* a-Se0.43As0.3Sb0.27: ML-HSE (remark: a learned potential made the glass) predicted bandgap energy with band tails omitted 1.7 eV
* LaYO3 (100) (Pnma) with a Ca3Ti2O7 (100) (Cmc2_1) overlayer: ML-r²SCAN+rVV10 (remark: this method failed a lab check) interface separation energy 1.4 J/m^2
* K (110)/Mo2N (001) interface: ML-r²SCAN+rVV10 (remark: this method failed a lab check) work of interfacial separation per unit area 0.9 J/m^2
* Au2Rh in Immm, orthorhombic, (0 1 5) slab: ML-r²SCAN+rVV10 WF 5.3 eV
* Sb(CoO3)Cl in Pna21: ML-HSE electronic contribution to the dielectric constant 3.8
* Sc3Hf6Rh6PdPt2In3Sb6 in P3m1: ML-r²SCAN elastic shear modulus 64 GPa
* ZrMoO4 in Cmmm, (130) surface: ML-r²SCAN surface formation energy 1.3 J/m^2
* Yb5Te6 in P-3m1, trigonal, Te diffusion via vacancies, path: the easiest: ML-r²SCAN+rVV10 on a learned potential's paths migration barrier Em 1.5 eV